Formula & Space group & Case & Theory & Remark & Result \\
\hline
Ba in Al at 800 K & - & - & ML-r²SCAN & - & free energy of segregation to grain boundaries -2.2 eV \\
YVO4 & I41/a & F on O's site & ML-r2SCAN with HSE06 band edges & further charges may be stable & transition level above valence band (+1/0) 2.8 eV \\
Ba$_2$Ir$_4$SnIn$_3$ & P$\bar{4}$m2 & - & ML-r²SCAN & - & estimated band gap 0.0 eV \\
Zr5Ti6Cu3B2Pt4 & P4/mmm & - & ML-GGA-PBEsol & - & phonon-limited resistivity at 300 K 86 μΩ cm \\
K$_2$Rh$_3$In$_5$ & Fmmm & - & ML-r²SCAN & - & formation energy -0.3 eV/atom \\
MgNiGeO$_4$ & Imma & - & ML-r2SCAN+U & - & mean electron effective mass 0.4 m_e \\
Na$_2$SiMoO$_6$ & P2$_1$/c & $\mathrm{V_{O}}^{0}$, O-rich & ML-r²SCAN & - & formation energy 3.7 eV \\
AlP(110) contacted by LaC$_2$ & - & - & ML-r2SCAN with HSE06 band edges & this method failed a lab check & electron barrier 0.6 eV \\
ordered MnHf$_{0.5}$Ti$_{0.5}$O$_3$ & R3 & $\mathrm{V_{Ti}}$ migration, ion charge: 3, path: the easiest & ML-r2SCAN on a learned potential's paths & - & migration barrier 2.7 eV \\
Sc$_3$Zn$_7$In$_{15}$Se$_{34}$ & P2$_1$/c & - & ML-r2SCAN+rVV10 & - & formation energy -0.9 eV/atom \\
Cr$_2$VBO$_6$ & P2/c & T/K = 300 & ML-r²SCAN & - & isotopically pure lattice thermal conductivity 25 W/(m K) \\
Si(111) contacted by NbN & - & - & ML-r²SCAN & - & interface energy 0.4 J/m² \\
HfZrSn & P$\bar{6}$2m & - & ML-r²SCAN & - & estimated band gap 0.0 eV \\
amorphous arsenic-antimony-tellurium-selenium (37 at.% As, 28 at.% Sb, 14 at.% Te and 21 at.% Se) & - & - & ML-r2SCAN with HSE06's shift & a learned potential made the glass; this method failed a lab check & estimated Tauc gap 0.7 eV \\
C2/c Y2MoO6(010) on P63/mmc InGaO3(0001) & - & - & ML-r2SCAN+rVV10 & this method failed a lab check & work of separation 1.8 J/m² \\
Mg5Si2Ga & I4/mcm & (102) surface & ML-r²SCAN & - & work function 3.8 eV \\
PbTe & P-3m1 & neutral Te vacancy, Te-rich & ML-r2SCAN+rVV10 & - & formation energy 2.3 eV \\
CuSe homobilayer & - & - & ML-r2SCAN+rVV10 & this method failed a lab check & work of separation 0.37 J/m² \\
Si$_3$As$_2$S$_3$ & Imm2 & - & ML-r²SCAN & - & electronic permittivity by r2SCAN 6.9 \\
Sr5CaRu3H18 & Imm2 & - & ML-r²SCAN & - & hole mass 20 m_e \\
PbHf0.25Sn0.75O3/Ba0.5Pb0.5HfO3 on SrTiO3(001) & - & - & an ML model of a dielectric-dependent hybrid + spin-orbit coupling & this method failed a lab check & electron barrier from the first layer into the second 0.5 eV \\
MnCa$_3$O$_7$ & R$\bar{3}$ & - & ML-HSE & - & estimated band gap 0.4 eV \\
In0.5Ga0.5As/In0.6875Al0.3125As0.625P0.375 on GaAs(001) & - & - & ML-HSE06 + spin-orbit coupling & this method failed a lab check & hole barrier from the first layer into the second 0.3 eV \\
Ta3MnNi41Sn9 & P4/mmm & - & ML-r²SCAN & - & shear modulus 93 GPa \\